# Output of a DFT surrogate for real and hypothetical materials

Task: estimate the ML-DFT-r2SCAN result for Ca2Ag in Pnma.
Answer: average interband contribution to Im(ε) in the 800–2500 nm range 31